Estimates from a network trained on simulations for known or invented materials

ZrS2(0001) (P-3m1) deposited on CuGaS2(110) (I-42d) by ML-r2SCAN+rVV10 with HSE06 band edges → valence band offset of ZrS2 with respect to CuGaS2 -0.82 eV
BaF2(110) (Fm-3m) deposited on SrGd2O4(001) (Pnma) by ML-r2SCAN+rVV10 with HSE06 band edges (remark: 4f levels left out) → valence band offset of BaF2 with respect to SrGd2O4 -3.44 eV
LaN(100) (Fm-3m) deposited on AgCd2GaS4(010) (Pmn21) by ML-r2SCAN+rVV10 with HSE06 band edges → valence band offset of LaN with respect to AgCd2GaS4 1.12 eV
NdScO3(001) (Pnma) deposited on LiZnP(110) (F-43m) by ML-r2SCAN+rVV10 with HSE06 band edges (remark: 4f levels left out) → valence band offset of NdScO3 with respect to LiZnP -2.68 eV